Estimates from a network trained on simulations for possibly hypothetical materials (not first-principles results)

ML-HSE06 predicts that the (40-1) surface of NiSbS3 (space group C2/m) (from the bulk band edges) has an ionization potential (IP) of 5.8 eV.
ML-r2SCAN+rVV10 gives amorphous Si87B13 oxynitride with 30% N (remark: a learned potential made the glass) a density (d) of 2.4 g/cc.
ML-r2SCAN gives Rh₆Ac₄O₁₉ (space group I23) a ΔEf of -1.9 eV/atom.
ML-r2SCAN gives PtIrScHf (space group Pmmm) a B0 of 185 GPa.
ML-r2SCAN gives an AlGa₂Mn₅(100) slab (space group I4/mmm) an E_surf of 1.5 J/m^2.
ML-PBEsol gives the (10-12) surface of Hf2Mg3N4 (space group P-3m1) an E_surf of 1.2 J/m^2.
ML-r2SCAN predicts that one chromium and one niobium atom with their lattice sites swapped in Cr₇Nb₆ (space group P6₃22) (charge: 0) has a swap energy ΔE_swap for two nearby atoms of 0.4 eV.
ML-r2SCAN with HSE06's shift gives amorphous Te75Ti15Bi6Si4 oxide (remark: a learned potential made the glass; this method failed a lab check) an estimated Tauc gap of 3.6 eV.
ML-r2SCAN gives a La₂SiO₅(101) slab (space group Pnma) (from the bulk band edges) an ionization potential (IP) of 5.7 eV.
ML-r2SCAN gives the (10-11) surface of LaAcCu2O6 (space group R32) an ionization potential (IP) of 5.1 eV.
ML-r2SCAN predicts that Y2Hf3Pt6Sb6 (space group Cm) has a G of 53 GPa.
ML-r2SCAN+rVV10 with HSE06 band edges gives In on Cd's site in Cd2ZnTe2S (space group Cmc21) (remark: further charges may be stable) a (+1/0) level relative to the valence band maximum of 1.8 eV.